Q: What does ML-r2SCAN give for tetragonal Nb3Fe10CuNi2P4 in P-4m2?
A: The K/G is 2.08.

Q: What does ML-r2SCAN give for orthorhombic NaDyMo2O8 in Pbcn?
A: The K/G is 2.21.

Q: What does ML-r2SCAN give for monoclinic Ti5VMo6 in C2/m?
A: The K/G is 4.47.

Task: estimate the ML-r2SCAN result for tetragonal CoNb2Cr3 in P4/mmm.
Answer: K/G 2.54

Q: What does ML-r2SCAN+rVV10 give for orthorhombic CsCaBr3 in Pnma?
A: The K/G is 2.11.

Q: What does ML-r2SCAN give for hexagonal SrPt3Ga2 in P6/mmm?
A: The K/G is 1.98.

Task: estimate the ML-r2SCAN+U result for monoclinic BaAg2MgF6 in P21/c.
Answer: K/G 3.59

Q: What does ML-r2SCAN+rVV10 give for Rb5Y5As6S2 in P2?
A: The K/G is 1.73.

Task: estimate the ML-r2SCAN+rVV10 result for ZrTaTe5 in P4/mcc.
Answer: K/G 1.58

Q: What does ML-r2SCAN give for tetragonal SrPt3C in P4mm?
A: The K/G is 2.92.

Q: What does ML-r2SCAN give for monoclinic BaSrCo4Sn4 in Pm?
A: The K/G is 1.70.

Task: estimate the ML-r2SCAN result for orthorhombic Nb6MnRu in Ama2.
Answer: K/G 2.63

Task: estimate the ML-r2SCAN result for orthorhombic Ca4ScAl8Ru4 in Pca21.
Answer: K/G 1.83

Q: What does ML-r2SCAN give for orthorhombic ZrNb6Cr in Cmmm?
A: The K/G is 4.66.

Q: What does ML-r2SCAN+rVV10 give for tetragonal Sc5InSe2 in I4/mmm?
A: The K/G is 1.68.

Q: What does ML-r2SCAN give for monoclinic SrCuInS3 in P21/m?
A: The K/G is 1.89.

Task: estimate the ML-r2SCAN result for orthorhombic RhCuSi2 in Cmme.
Answer: K/G 2.08

Q: What does ML-r2SCAN give for Mg5Bi2O8 in P63/mcm?
A: The K/G is 2.15.

Q: What does ML-r2SCAN give for rhombohedral Lu2CuPd4Zn in R-3m?
A: The K/G is 5.76.

Task: estimate the ML-r2SCAN result for tetragonal La2Pd2SbPO2 in P4mm.
Answer: K/G 2.41

Task: estimate the ML-r2SCAN result for monoclinic La6YGa2 in C2/m.
Answer: K/G 1.86

Task: estimate the ML-r2SCAN+rVV10 result for hexagonal NaMg3Ge3As2P3 in P-6m2.
Answer: K/G 1.72

Task: estimate the ML-r2SCAN result for ScMnFeNiAs2 in R3.
Answer: K/G 2.02

Task: estimate the ML-r2SCAN result for rhombohedral Zn4In2Si3Ag6Sn3 in R3m.
Answer: K/G 3.32